Within ML-DFT (r2SCAN), Mo4MgIr [No. 123] is found to have a daylight through a 10 nm film of 12.6 %.